Machine-learning estimates, not calculations

Calculations on a pair made of a Mn interstitial defect and a vanadium interstitial defect in cubic boron nitride with ML-estimated HSE06 hybrid DFT (remark: shallow levels aren't counted) yield a (0/-1) acceptor level above the valence band of 5.43 eV.
Calculations on the (B_Ga + N_O) complex in beta-gallium(III) oxide [C2/m] with ML-HSE06 hybrid DFT (remark: shallow levels aren't counted) yield a (+1/0) donor level above the valence band of 1.92 eV.